ML estimates for real and hypothetical materials (not calculations)

## monoclinic YTaTi<sub>3</sub>Mn<sub>6</sub>Co<sub>6</sub> (Pm)
ML-DFT-r2SCAN results
E<sub>f</sub>: -0.16 eV atom⁻¹

## rhombohedral GeBrCl (R-3m)
ML-DFT-r2SCAN results
E<sub>f</sub>: -0.71 eV atom⁻¹

## Ba5Si2As6 (Pbam)
ML-r2SCAN+rVV10 results
E<sub>f</sub>: -1.07 eV atom⁻¹

## monoclinic Ca<sub>6</sub>Ho<sub>3</sub>TlTe<sub>3</sub>O<sub>4</sub> (P2)
ML-r2SCAN+rVV10 results
E<sub>f</sub>: -2.29 eV atom⁻¹